ML-r2SCAN+rVV10 predicts that Nb₃SBr₇ in P3m1 has a hole effective mass of 7.6 m_0.
ML-r2SCAN and r2SCAN+rVV10 predicts that Tl₂In₃Ga₃Te₁₄ in I4̄ has a static εr of 26.1.
ML-r2SCAN+rVV10 gives glassy (SiO₂)₀.₇₇₃(B₂O₃)₀.₀₆₆(ZnO)₀.₁₂₂(Al₂O₃)₀.₀₃₉ (remark: a learned potential made the glass) a density of 2.43 g/cm3.
ML-r2SCAN predicts that Na₅Be₃SiAs₅ (11̄0) in P1 has a surface formation energy of 0.51 J/m2.
ML-r2SCAN and r2SCAN+rVV10 predicts that Ba4Ta2Cd3Te4Se8 in Pmn21 has a static εr of 11.7.
ML-HSE06 + spin-orbit coupling gives the GaAsSb (Sb fraction 0.4375)/In₀.₁₈₇₅Al₀.₈₁₂₅As₀.₈₁₂₅Sb₀.₁₈₇₅ heterojunction (substrate: InP(001)) (remark: this method failed a lab check) a conduction-band edge of the second layer above that of the first layer of 0.41 eV.
ML-DD-RSH-CAM with spin-orbit coupling predicts that CdIn₂SiP₄ in I4̄2m has an estimated VBM–CBM gap of 2.07 eV.
ML-r2SCAN gives Cu₃(PO₄)₂ in P2₁/c an estimated VBM–CBM gap of 1.25 eV.
ML-r2SCAN predicts that Pr₄RhCu₃ in Amm2 has a shear modulus of elasticity of 15.9 GPa.
ML-r2SCAN predicts that BaCu₂Ag₄F₁₄ in P3m1 (remark: without LO-TO splitting) has a highest optical phonon frequency at Γ of 501 cm^-1.
ML-DD-RSH-CAM gives Sn substituting for P (Sn_P) in Zn₇P₁₀ in Fdd2 (remark: further charges may be stable) a (-1/0) defect level above the top of the valence band of 0.70 eV.
ML-RPBE predicts that ThFe₄Ga₂ (110) in Pnnm has an adsorption energy of atomic nitrogen at the GGA-RPBE level of -1.42 eV.